Machine-learning estimates, not calculations

Q: What does surrogate HSE06 give for the first-neighbour pair formed by a vacancy left by a missing O atom and the Na_Si substitutional defect in Si2N2O [Cmc21]?
A: The defect-pair binding energy for Na_Si(-1) + v_O(0) → Na_Si–v_O(-1) is 3.67 eV.

Task: estimate the ML-estimated HSE06 result for a Li_i interstitial beside a Li_i interstitial in wurtzite GaN.
Answer: binding energy (positive if they attract) (Li_i(+1) + Li_i(+1) → Li_i–Li_i(+2)) -0.29 eV

Task: estimate the ML-predicted HSE06 result for a F interstitial paired with an extra, interstitial Fe atom in alpha-Al2O3 [R-3c].
Answer: charge-neutral pair binding energy 4 eV

Q: What does ML-predicted HSE06 give for the V_O defect as a nearest neighbour of the Se_O substitutional defect in bixbyite In2O3 [Ia-3] (remark: shallow levels aren't counted)?
A: The transition level below conduction band (+8/+6) is 2.54 eV.

Task: estimate the estimated HSE06 result for a complex of Ag in place of one Zr atom and Ga in place of one Zr atom in monoclinic ZrO2.
Answer: energy lowering upon pairing, Ag_Zr(-2) + Ga_Zr(-1) → Ag_Zr–Ga_Zr(-3) 0.17 eV

Q: What does ML-estimated HSE06 give for the F_O-Be_i complex in monoclinic HfO2 [P21/c]?
A: The neutral binding energy is 0.51 eV.

Q: What does estimated r2SCAN give for Sn atom at an interstitial site [+1] in SiC (4H)?
A: The rate-limiting migration barrier is 2.9 eV.

Q: What does surrogate HSE06 give for Sc in place of one Ga atom beside substitutional Ca on the Ga sublattice in zinc-blende GaAs?
A: The binding energy of the -1 complex is -0.03 eV.

Task: estimate the ML-HSE06 result for a complex of Te replacing a C atom and a H_i interstitial in diamond.
Answer: binding energy with the Fermi level at mid-gap 2.53 eV

Q: What does ML-HSE06 give for Sb on Ge's site next to interstitial Cr in diamond-cubic Ge [Fd-3m]?
A: The energy gain upon Sb_Ge(+1) + Cr_i(+1) → Sb_Ge–Cr_i(+2) is -0.18 eV.

Task: estimate the ML-estimated r2SCAN result for Te_O–V_O pair, q = 0 in La2O3 [P-3m1] (hexagonal).
Answer: hopping barrier for long-range diffusion 3.18 eV

Task: estimate the ML-predicted HSE06 result for gallium substituting for germanium paired with substitutional phosphorus on the germanium sublattice in rutile GeO2.
Answer: pair binding energy (Ga_Ge(0) + P_Ge(+1) → Ga_Ge–P_Ge(+1)) 0.36 eV

Task: estimate the ML-predicted r2SCAN result for the interstitial F atom, q = +1 in GaP [F-43m] (zinc-blende).
Answer: rate-limiting migration barrier 1.71 eV

Task: estimate the estimated HSE06 result for substitutional Li on the Zn site as a nearest neighbour of the Li-on-Zn substitution in zinc-blende ZnSe.
Answer: binding energy (positive if they attract) (Li_Zn(-1) + Li_Zn(-1) + h⁺ → Li_Zn–Li_Zn(-1)) -0.1 eV

Q: What does estimated HSE06 give for Ta on Hf's site next to Ti on Zr's site in HfZrO4 [Pc] (an ordered alloy)?
A: The binding energy, neutral complex from neutral partners is 1.18 eV.

Task: estimate the ML-predicted HSE06 result for the V_N-Li_i complex in bulk hexagonal BN.
Answer: pair binding energy (v_N(-1) + Li_i(+1) → v_N–Li_i(0)) 3.03 eV

Q: What does surrogate r2SCAN give for Cd(i) in charge state 0 in Y2O3 [Ia-3] (bixbyite)?
A: The kinetic barrier to long-range diffusion is 0.64 eV.

Q: What does ML-HSE06 give for interstitial Cu next to interstitial H in diamond cubic Si?
A: The complex binding energy with E_F at mid-gap is 0.84 eV.

Q: What does estimated HSE06 give for the nearest-neighbour configuration of one Be atom in place of a host Zn atom and substitutional N on the O site in wurtzite ZnO?
A: The complex binding energy with E_F at mid-gap is 0.22 eV.

Task: estimate the ML-HSE06 result for Ge atom at an interstitial site with charge 0 in zinc-blende BAs.
Answer: migration energy 1.41 eV

Task: estimate the surrogate HSE06 result for migration of interstitial Ga in Cu2O [Pn-3m] (cuprite, charge +1).
Answer: migration barrier 0.5 eV

Q: What does ML-predicted HSE06 give for substitutional boron on the silicon sublattice paired with a Nb_Si substitution in beta-Si3N4 [P63/m] (remark: shallow levels aren't counted)?
A: The transition level below conduction band (-1/-2) is 1.05 eV.

Q: What does estimated HSE06 give for a complex of As at a site normally held by Te and a single Se atom replacing Te at nearest-neighbour separation in zinc-blende CdTe (remark: shallow levels aren't counted)?
A: The location of ε(+1/-1) above the valence band edge is 0.24 eV.

Q: What does surrogate HSE06 give for a vacancy left by a missing N atom with one As atom in place of a host N atom as its nearest neighbour in wurtzite AlN [P63mc]?
A: The fixed-charge binding energy (q = +3) is 0.44 eV.

Q: What does ML-r2SCAN give for the +1 state of Ru on interstitial sites in ZnS (zinc-blende)?
A: The activation energy for migration is 0.71 eV.

Q: What does estimated HSE06 give for a nearest-neighbor pair of Na on the Sn site and Fe replacing a Sn atom in α-SnO?
A: The fixed-charge binding energy (q = +1) is 0.45 eV.

Q: What does surrogate HSE06 give for a complex of sodium replacing a silicon atom and an extra, interstitial lithium atom in low quartz (SiO2)?
A: The energy gain upon Na_Si(+1) + Li_i(+1) → Na_Si–Li_i(+2) is 0.11 eV.

Task: estimate the surrogate r2SCAN result for the interstitial Si atom with charge +4 in AlAs (zinc-blende).
Answer: rate-limiting migration barrier 2.09 eV

Q: What does ML-predicted HSE06 give for Sb(i) [+1] in rhombohedral LiTaO3?
A: The kinetic barrier to long-range diffusion is 1.11 eV.

Task: estimate the surrogate HSE06 result for substitutional Zr on the Y sublattice diffusing with a Y vacancy [-2] in YOF [R-3m] (rhombohedral).
Answer: migration barrier 3.25 eV

Q: What does ML-estimated HSE06 give for the nearest-neighbour pair of Na at a site normally held by Mo and As substituting for S in 2H-MoS2 [P63/mmc]?
A: The reaction energy gain for As_S(-1) + Na_Mo(-1) → As_S–Na_Mo(-2) is 0.4 eV.

Task: estimate the ML-estimated r2SCAN result for Co atom at an interstitial site with charge 0 in SiGe, ordered as zinc blende (the real alloy is random).
Answer: rate-limiting migration barrier 0.42 eV